Estimates, from a fitted model

# ML-estimated elastic constant C12 [gigapascals]; ML-estimated compression modulus [gigapascals]; ML-estimated total thermal conductivity [W/(cm K)]
Ta0.09Mo0.91 158 260 1.1
Pd0.75Ni0.25 151 186 0.8
V0.36Cr0.64 153 217 0.45
LuNi1.97Co0.03B2C 167 198 0.22
Mn3.89Sn0.11 66 127 0.050
Cs2LiSbBr6 9.9 14.4 0.0027
Cd5Sb3O12F 98 134 0.024
Li0.069Ca0.081Al1.9Fe2.525Co0.4Si3O12 113 178 0.043
Pb3ZnNb2O9 (space group Pm-3m) 86 112 0.014
Mg3Ge3Al2O12 112 161 0.043
RbTlO2 69 85 0.023
Ca8Ti3Ir2O18 102 138 0.019
Cr3Co 109 205 0.09
Ru0.71Au0.29 185 248 0.49
Al2.6Pt1.4 109 144 0.9
Pr0.05Er0.95 (space group #225) 29.7 44.4 0.09